AuSr2As [No. 225] was studied in ML-DFT-r2SCAN, where its dE_g/dP equals -11 meV/GPa.

Within ML-DFT-r2SCAN, Bi5Y3O12 [No. 217] is found to have a dE_g/dP of -22 meV/GPa.

CaSi6P8 [No. 44] was studied in ML-DFT-r2SCAN, where its dE_g/dP equals -60 meV/GPa.

Within ML-r2SCAN+U, VLa2F8 [No. 12] is found to have a dE_g/dP of 4 meV/GPa.

RbXeF7 [No. 198] was studied in ML-DFT-r2SCAN, where its dE_g/dP equals -8 meV/GPa.

Within ML-r2SCAN+U, MnNa(CF4)F2 [C2] is found to have a dE_g/dP of -32 meV/GPa.

bismuth niobate [No. 8] was studied in ML-DFT-r2SCAN, where its dE_g/dP equals -38 meV/GPa.

TlCo3Cr2O14H6 [No. 166] was studied in ML-DFT-r2SCAN, where its dE_g/dP equals -49 meV/GPa.

Within ML-r2SCAN+rVV10, Mg2K3Cl7 [No. 139] is found to have a dE_g/dP of 148 meV/GPa.

Within ML-r2SCAN+rVV10, Be5CdS6 [No. 12] is found to have a dE_g/dP of -27 meV/GPa.

Within ML-DFT-r2SCAN, BaCaZnO3 [Cmcm] is found to have a dE_g/dP of 47 meV/GPa.

Within ML-DFT-r2SCAN, Sr2Cu(PO4)2 [P1] is found to have a dE_g/dP of 2 meV/GPa.

Gd2SnO5 [Pnma] was studied in ML-DFT-r2SCAN, where its dE_g/dP equals 29 meV/GPa.

Within ML-DFT-r2SCAN, Ba(BF4)(AsF6) [P-62m] is found to have a dE_g/dP of 33 meV/GPa.

Within ML-r2SCAN+rVV10, C12H14As4 [No. 2] is found to have a dE_g/dP of -126 meV/GPa.

GaRbSiO4 [No. 82] was studied in ML-DFT-r2SCAN, where its dE_g/dP equals 72 meV/GPa.